1. amorphous SiO2/HfO2 stack with an oxide layer whose cations are 75% lithium and 25% beryllium: ML-DFT-r2SCAN (remark: a learned potential made the glass; this method failed a lab check; the HfO2 is largely crystalline) threshold shift -0.677 V
2. Ge5C2F2 (space group P3m1, trigonal): ML-r²SCAN+rVV10 shear modulus 32.3 GPa
3. silicon tantalum scandium oxynitride glass (Si0.88Ta0.09Sc0.03O1.476N0.369): ML-DFT-HSE06 (remark: a learned potential made the glass) predicted gap with tail states 3.91 eV
4. barium iron chromium oxide Ba2FeCrO5 (space group Pmc2_1, orthorhombic): ML-r²SCAN+U hole mass 10.9 m_e